amorphous As73Ca14Sr13 oxynitride with 6% N
functional: ML-r²SCAN
remark: a learned potential made the glass
formation energy: -2.12 eV/atom

Gd₃Mg₂MoIr₃O₁₄ (space group P6₃)
functional: ML-r2SCAN+U, with HSE06's ε∞
εs: 15.3